ML-r²SCAN with hybrid band edges predicts that amorphous NdYO3 on 4H-SiC (remark: a learned potential made the glass; this method failed a lab check; 4f levels left out) has a conduction-band offset ΔE_c (NdYO3 minus 4H-SiC) of -0.17 eV.
ML-r²SCAN with hybrid band edges predicts that amorphous Zr0.6Al0.4O1.8 on InAs (remark: a learned potential made the glass; this method failed a lab check) has a conduction-band offset ΔE_c (Zr0.6Al0.4O1.8 minus InAs) of 3.21 eV.
ML-r²SCAN with hybrid band edges gives amorphous La0.8Zr0.2O1.16N0.29 on GaN (remark: a learned potential made the glass; this method failed a lab check) a conduction-band offset ΔE_c (La0.8Zr0.2O1.16N0.29 minus GaN) of 1.14 eV.
ML-r²SCAN with hybrid band edges predicts that amorphous La0.7Sc0.3O1.29N0.14 on GaN (remark: a learned potential made the glass; this method failed a lab check) has a conduction-band offset ΔE_c (La0.7Sc0.3O1.29N0.14 minus GaN) of 1.40 eV.
ML-r²SCAN with hybrid band edges predicts that the 4H-SiC–a-Y0.6Ge0.4O1.7 interface (remark: a learned potential made the glass; this method failed a lab check) has a conduction-band offset ΔE_c (Y0.6Ge0.4O1.7 minus 4H-SiC) of 0.25 eV.
ML-r²SCAN with hybrid band edges gives the Si3Ge–a-Mg0.9Nd0.1O1.05 interface (remark: a learned potential made the glass; this method failed a lab check; 4f levels left out) a conduction-band offset ΔE_c (Mg0.9Nd0.1O1.05 minus Si3Ge) of 1.75 eV.
ML-r²SCAN with hybrid band edges predicts that the GaAs–a-Al0.5Si0.5O1.27N0.32 interface (remark: a learned potential made the glass; this method failed a lab check) has a conduction-band offset ΔE_c (Al0.5Si0.5O1.27N0.32 minus GaAs) of 2.88 eV.
ML-r²SCAN with hybrid band edges predicts that the GaN–a-Zr0.9Sr0.1O1.63N0.18 interface (remark: a learned potential made the glass; this method failed a lab check) has a conduction-band offset ΔE_c (Zr0.9Sr0.1O1.63N0.18 minus GaN) of 1.31 eV.
ML-r²SCAN with hybrid band edges gives amorphous Y0.7Sc0.3O1.09N0.27 on GaN (remark: a learned potential made the glass; this method failed a lab check) a conduction-band offset ΔE_c (Y0.7Sc0.3O1.09N0.27 minus GaN) of 1.15 eV.
ML-r²SCAN with hybrid band edges predicts that the 4H-SiC–a-Sc0.6Al0.4O0.91N0.39 interface (remark: a learned potential made the glass; this method failed a lab check) has a conduction-band offset ΔE_c (Sc0.6Al0.4O0.91N0.39 minus 4H-SiC) of 0.48 eV.
ML-r²SCAN with hybrid band edges gives the 4H-SiC–a-Tb0.6P0.4O1.9 interface (remark: a learned potential made the glass; this method failed a lab check; 4f levels left out) a conduction-band offset ΔE_c (Tb0.6P0.4O1.9 minus 4H-SiC) of 2.10 eV.
ML-r²SCAN with hybrid band edges gives the GaN–a-Zr0.6Er0.4O1.8 interface (remark: a learned potential made the glass; this method failed a lab check; 4f levels left out) a conduction-band offset ΔE_c (Zr0.6Er0.4O1.8 minus GaN) of 1.45 eV.
ML-r²SCAN with hybrid band edges gives the monolayer MoS2–a-Si0.7Sc0.3O1.85 interface (remark: a learned potential made the glass; this method failed a lab check) a conduction-band offset ΔE_c (Si0.7Sc0.3O1.85 minus MoS2) of 2.79 eV.
ML-r²SCAN with hybrid band edges predicts that the GaN–a-Be0.9Zr0.1O1.1 interface (remark: a learned potential made the glass; this method failed a lab check) has a conduction-band offset ΔE_c (Be0.9Zr0.1O1.1 minus GaN) of 2.69 eV.
ML-r²SCAN with hybrid band edges gives the Ge–a-Hf0.8Ti0.2S1.45N0.36 interface (remark: a learned potential made the glass; this method failed a lab check) a conduction-band offset ΔE_c (Hf0.8Ti0.2S1.45N0.36 minus Ge) of 1.34 eV.
ML-r²SCAN with hybrid band edges predicts that the Ge–a-Zn0.7Ti0.3O1.11N0.12 interface (remark: a learned potential made the glass; this method failed a lab check) has a conduction-band offset ΔE_c (Zn0.7Ti0.3O1.11N0.12 minus Ge) of 1.30 eV.
ML-r²SCAN with hybrid band edges predicts that the GaN–a-La0.6Al0.4O1.29N0.14 interface (remark: a learned potential made the glass; this method failed a lab check) has a conduction-band offset ΔE_c (La0.6Al0.4O1.29N0.14 minus GaN) of 1.77 eV.
ML-r²SCAN with hybrid band edges predicts that the 4H-SiC–a-Al0.5Zr0.5O1.27N0.32 interface (remark: a learned potential made the glass; this method failed a lab check) has a conduction-band offset ΔE_c (Al0.5Zr0.5O1.27N0.32 minus 4H-SiC) of 0.30 eV.
ML-r²SCAN with hybrid band edges gives the GaN–a-In0.5B0.5O1.29Hf0.14 interface (remark: a learned potential made the glass; this method failed a lab check) a conduction-band offset ΔE_c (In0.5B0.5O1.29Hf0.14 minus GaN) of 0.16 eV.
ML-r²SCAN with hybrid band edges gives amorphous Hf0.6Zn0.4O0.97N0.42 on GaN (remark: a learned potential made the glass; this method failed a lab check) a conduction-band offset ΔE_c (Hf0.6Zn0.4O0.97N0.42 minus GaN) of 0.83 eV.
ML-r²SCAN with hybrid band edges gives amorphous Si1O1.71N0.19 on SiGe (remark: a learned potential made the glass; this method failed a lab check) a conduction-band offset ΔE_c (Si1O1.71N0.19 minus SiGe) of 3.45 eV.
ML-r²SCAN with hybrid band edges predicts that the InAlAs2–a-Si0.7In0.3O1.85 interface (remark: a learned potential made the glass; this method failed a lab check) has a conduction-band offset ΔE_c (Si0.7In0.3O1.85 minus InAlAs2) of 0.92 eV.
ML-r²SCAN with hybrid band edges gives amorphous B0.7Si0.3O1.2N0.3 on AlGaAs2 (remark: a learned potential made the glass; this method failed a lab check) a conduction-band offset ΔE_c (B0.7Si0.3O1.2N0.3 minus AlGaAs2) of 3.06 eV.
ML-r²SCAN with hybrid band edges predicts that the SiGe3–a-ZrBaO3 interface (remark: a learned potential made the glass; this method failed a lab check) has a conduction-band offset ΔE_c (ZrBaO3 minus SiGe3) of 2.13 eV.